Estimates for ideal, clean interfaces

When orthorhombic AlInN₂(100) [wurtzite (11-20)] covered by rhombohedral B₆P(01-12) is calculated with ML-estimated r2SCAN+rVV10, the interface separation energy is 3.52 J m-2.
When Fm-3m InTe(100) on P-3m1 La2O2S(01-11) is calculated with ML-estimated r2SCAN+rVV10 (remark: this method failed a lab check: work of separation), the interface separation energy is 0.5 J m-2.
When the interface between Mg(0001) and Ta₂B(101) is calculated with ML-estimated r2SCAN+rVV10 (remark: this method has passed no lab check, and failed one on pairs that react), the work of interfacial separation per unit area is 2.56 J m-2.
We ran ML-estimated r2SCAN+rVV10 on tetragonal Ag₂BaGeS₄(100) covered by orthorhombic YF₃(101) and found that its interface separation energy is 0.65 J m-2.
When the interface between Hf(0001) and β-gallia-structured Ga₂O₃(010) is calculated with ML-estimated r2SCAN+rVV10 (remark: this method failed a lab check: a work of adhesion's change between two substrates), the work of interfacial separation per unit area is 4.26 J m-2.
We ran ML-estimated r2SCAN+rVV10 on Co(0001) on Si-ended CoSi(111) (FeSi structure) (remark: this method has passed no lab check, and failed one on pairs that react) and found that its work of interfacial separation per unit area is 3.93 J m-2.
When rhombohedral RbTbSe₂(10-11) covered by trigonal BaMg₂Sb₂(0001) is calculated with ML-estimated r2SCAN+rVV10, the interface separation energy is 0.44 J m-2.
When cubic TlBr(110) covered by trigonal NiTe₂(0001) is calculated with ML-estimated r2SCAN+rVV10 (remark: this method failed a lab check: work of separation), the interface separation energy is 0.35 J m-2.
When P63/mcm Zr5Al3C(0001) on R-3c Cr2O3(0001) is calculated with ML-estimated r2SCAN+rVV10 (remark: this method failed a lab check: work of separation), the interface separation energy is 3.52 J m-2.
We ran ML-estimated r2SCAN+rVV10 on cubic Rb₃AuO(110) covered by cubic Th₃Sb₄(110) and found that its interface separation energy is 1.08 J m-2.
When rhombohedral LiRhO₂(0001) covered by tetragonal YPO₄(100) is calculated with ML-estimated r2SCAN+rVV10, the interface separation energy is 0.62 J m-2.
When rhombohedral CsICl₂(01-12) covered by hexagonal CuS(0001) is calculated with ML-estimated r2SCAN+rVV10 (remark: this method failed a lab check: work of separation), the interface separation energy is 0.46 J m-2.
When rhombohedral MgAl₂Se₄(0001) covered by orthorhombic Ag₂O₃(010) is calculated with ML-estimated r2SCAN+rVV10, the interface separation energy is 0.61 J m-2.
When tetragonal FePt(101) covered by cubic Ir₂P(111) is calculated with ML-estimated r2SCAN+rVV10, the interface separation energy is 3.2 J m-2.
We ran ML-estimated r2SCAN+rVV10 on orthorhombic DyCl₃(021) covered by orthorhombic HfSi(110) (remark: this method failed a lab check: work of separation) and found that its interface separation energy is 0.74 J m-2.
When cubic LaP(100) covered by cubic MgAu(110) is calculated with ML-estimated r2SCAN+rVV10 (remark: this method failed a lab check: work of separation), the interface separation energy is 1.15 J m-2.
When AgMg(110) on Ta2O5(100) (B-type pentoxide structure) is calculated with ML-estimated r2SCAN+rVV10 (remark: this method failed a lab check: a work of adhesion's change between two substrates), the work of interfacial separation per unit area is 1.13 J m-2.
We ran ML-estimated r2SCAN+rVV10 on P21/c MoO2(10-1) on Im-3m Fe(110) and found that its interface separation energy is 2.64 J m-2.
We ran ML-estimated r2SCAN+rVV10 on hexagonal NbSe₂(0001) covered by orthorhombic Ta₅B₆(111) and found that its interface separation energy is 1.65 J m-2.
When cubic Na₂Se(110) covered by hexagonal ScB₂(0001) is calculated with ML-estimated r2SCAN+rVV10 (remark: this method failed a lab check: work of separation), the interface separation energy is 1.23 J m-2.
When P4/mmm NbRu(101) on F-43m BN(110) is calculated with ML-estimated r2SCAN+rVV10 (remark: this method failed a lab check: work of separation), the interface separation energy is 2.77 J m-2.
We ran ML-estimated r2SCAN+rVV10 on hexagonal TaS₂(0001) covered by orthorhombic Y₃Ge₅(001) and found that its interface separation energy is 0.85 J m-2.
We ran ML-estimated r2SCAN+rVV10 on cubic ZnRh₂O₄(100) covered by cubic CsPbBr₃(100) and found that its interface separation energy is 1.07 J m-2.
We ran ML-estimated r2SCAN+rVV10 on Ca(001) on BaO-ended BaSnO3(001) (cubic perovskite structure) (remark: this method failed a lab check: a work of adhesion's change between two substrates) and found that its work of interfacial separation per unit area is 0.97 J m-2.
When I4/mcm Fe2B(001) on Pm-3n Nb3Te(100) is calculated with ML-estimated r2SCAN+rVV10, the interface separation energy is 4.45 J m-2.
We ran ML-estimated r2SCAN+rVV10 on orthorhombic TiB(001) covered by tetragonal TaMoN(001) and found that its interface separation energy is 3.65 J m-2.
We ran ML-estimated r2SCAN+rVV10 on Im-3m Fe(110) on C2/c Cu6Sn5(001) and found that its interface separation energy is 2.79 J m-2.
When Fm-3m Ca(100) on Fm-3m Pd(110) is calculated with ML-estimated r2SCAN+rVV10, the interface separation energy is 3.79 J m-2.
We ran ML-estimated r2SCAN+rVV10 on cubic TiPtGe(110) covered by tetragonal V₈N(100) (remark: this method failed a lab check: work of separation) and found that its interface separation energy is 4.84 J m-2.
We ran ML-estimated r2SCAN+rVV10 on the interface between K(110) and Li₃PO₄(010) (remark: this method failed a lab check: a work of adhesion's change between two substrates) and found that its work of interfacial separation per unit area is 0.37 J m-2.
We ran ML-estimated r2SCAN+rVV10 on tetragonal Zr₃Te(110) covered by cubic Cr(110) and found that its interface separation energy is 3.59 J m-2.
When tetragonal ZrO₂(001) covered by orthorhombic PtSi(100) is calculated with ML-estimated r2SCAN+rVV10 (remark: this method failed a lab check: work of separation), the interface separation energy is 1.31 J m-2.